Approximate values: calculated results with some random noise added.

For the AlAsP (P content 50%)/AlAsP (P content 62.5%) interface, (110) orientation, at the in-plane lattice constant of AlAs, we find the approximate HSE06+SOC hole barrier from the first layer into the second to be about -0.20 eV.
For reference, the approximate dielectric-dependent hybrid+SOC hole barrier from the first layer into the second for the β-Al0.5In0.25Ga1.25O3/β-(Al0.375Ga0.625)2O3 interface, (001) orientation, at the in-plane lattice constant of β-Al0.5In0.25Ga1.25O3 (remark: this method failed a lab check: barrier for holes) is about 0.18 eV.
As for the CdMgS (Cd content 31.25%)/Ge interface, (110) orientation, at the in-plane lattice constant of GaAs, the hole barrier from the first layer into the second with approximate HSE06+SOC comes out at about -2.50 eV.
Checked the approximate HSE06+SOC hole barrier from the first layer into the second for the SiSn (Sn content 6.25%)/SiGe (Ge content 12.5%) interface, (110) orientation, at the in-plane lattice constant of Si and got 0.01 eV.
Our approximate HSE06+SOC estimate of the hole barrier from the first layer into the second for In0.3125Al0.4375Ga0.25As/Al0.875Ga0.125As on GaAs(001) is about 0.34 eV.
Applied to Zn0.5625Cd0.4375S/ZnSe on ZnSe(001), approximate HSE06+SOC gives the hole barrier from the first layer into the second as -0.62 eV.
With exchange and correlation described by approximate HSE06+SOC, the hole barrier from the first layer into the second for the Al0.5Ga0.5As0.75P0.25/InGaP (In content 50%) interface, (001) orientation, at the in-plane lattice constant of GaAs is about 0.2 eV.
Our approximate HSE06+SOC estimate of the hole barrier from the first layer into the second for the ZnCdS (Zn content 81.25%)/ZnS interface, (110) orientation, at the in-plane lattice constant of Zn0.8125Cd0.1875S is about -0.3 eV.
